Surrogate-model predictions

At the ML-estimated HSE06 level, interstitial O paired with Li replacing Ga in beta-gallia (C2/m) shows a binding energy Eb (energy released on pairing) for Fermi level at the host's own trapped hole's level of 1.68 eV.
According to surrogate HSE06, a vacant P site paired with Se replacing P in zincblende gallium(III) phosphide (F-43m) has a binding energy Eb (energy released on pairing) for neutral defects of 1.85 eV.
At the ML-estimated HSE06 level, an interstitial Cu atom paired with Zn replacing Mo in molybdenite (molybdenum(IV) sulfide) (P6_3/mmc) shows a binding energy Eb (energy released on pairing) for Zn_Mo⁻² + Cu_i⁺¹ -> (Zn_Mo-Cu_i)⁻¹ of 1.29 eV.
According to surrogate HSE06, Mn replacing Zr paired with In replacing Si in zircon-type ZrSiO4 has a binding energy Eb (energy released on pairing) for neutral defects of 1.1 eV.
At the estimated HSE06 level, Ti replacing In paired with Li replacing In in bixbyite indium sesquioxide (Ia-3) shows a binding energy Eb (energy released on pairing) for Li_In⁺¹ + Ti_In⁺¹ -> (Li_In-Ti_In)⁺² of 0.04 eV.
At the estimated HSE06 level, Al on Si's site next to interstitial O in α-quartz SiO2 (P3221) shows a binding energy Eb (energy released on pairing) for Fermi energy at the conduction band edge of -1.47 eV.
According to ML-estimated HSE06, interstitial O paired with Be replacing Zr in m-zirconium oxide has a binding energy Eb (energy released on pairing) for Be_Zr⁻² + O_i⁰ -> (Be_Zr-O_i)⁻² of 0.76 eV.
According to estimated HSE06, Ca replacing B paired with a B-on-N antisite defect in h-boron nitride (P6_3/mmc) has a binding energy Eb (energy released on pairing) for B_N⁰ + Ca_B⁺¹ -> (B_N-Ca_B)⁺¹ of 3.27 eV.